Values estimated by a neural network for materials that may not exist:

## Sr2CaNi7Sn2 (No. 166)
ML-r2SCAN results
transverse elastic wave velocity vt: 2.31 km/s

## Sc2AlBiH6I6 (No. 148)
ML-r2SCAN results
transverse elastic wave velocity vt: 1.51 km/s

## Ho2NiPt (No. 38)
ML-r2SCAN results
transverse elastic wave velocity vt: 1.57 km/s

## AsSn4Ru5 (P4/mmm)
ML-r2SCAN results
transverse elastic wave velocity vt: 2.54 km/s

## Y5Ga4 (No. 12)
ML-r2SCAN results
transverse elastic wave velocity vt: 2.80 km/s

## BAs2Br2O6F (No. 70)
ML-r2SCAN+rVV10 results
transverse elastic wave velocity vt: 1.83 km/s

## SrCaCd4In4Os2 (Cmcm)
ML-r2SCAN results
transverse elastic wave velocity vt: 1.92 km/s

## MgCu3Cr8O16 (No. 115)
ML-r2SCAN+U results
transverse elastic wave velocity vt: 3.65 km/s

## LiAg3Os2O9 (No. 194)
ML-r2SCAN results
transverse elastic wave velocity vt: 1.73 km/s

## Ag3Sn6C3Br33F (Cmc21)
ML-r2SCAN results
transverse elastic wave velocity vt: 1.181 km/s

## Sr3FeRuO6 (No. 15)
ML-r2SCAN+U results
transverse elastic wave velocity vt: 3.23 km/s

## SmPtGaAl2 (No. 107)
ML-r2SCAN results
transverse elastic wave velocity vt: 2.54 km/s

## CsSnP (P63mc)
ML-r2SCAN+rVV10 results
transverse elastic wave velocity vt: 2.03 km/s

## Nb4Sn3 (No. 220)
ML-r2SCAN+rVV10 results
transverse elastic wave velocity vt: 2.63 km/s

## TaRh5In4 (No. 123)
ML-r2SCAN results
transverse elastic wave velocity vt: 2.34 km/s

## Hf3Mg8Te16Ru6 (No. 12)
ML-r2SCAN results
transverse elastic wave velocity vt: 2.18 km/s

## Ba6Mo3O14 (P3)
ML-r2SCAN+U results
transverse elastic wave velocity vt: 2.05 km/s

## MgAl2Cl8 (No. 7)
ML-r2SCAN+rVV10 results
transverse elastic wave velocity vt: 1.82 km/s

## Pd2Au3In3 (No. 189)
ML-r2SCAN+rVV10 results
transverse elastic wave velocity vt: 1.63 km/s

## CdSc2InO (No. 71)
ML-r2SCAN results
transverse elastic wave velocity vt: 2.68 km/s

## La2Pd4SnGe3 (P-4m2)
ML-r2SCAN results
transverse elastic wave velocity vt: 2.01 km/s

## SrMg2(PO4)2 (No. 147)
ML-r2SCAN results
transverse elastic wave velocity vt: 3.12 km/s

## Ir2V3Mo (No. 166)
ML-r2SCAN results
transverse elastic wave velocity vt: 3.14 km/s

## Li3Ca4Zr2ZnIn4 (No. 123)
ML-r2SCAN results
transverse elastic wave velocity vt: 2.52 km/s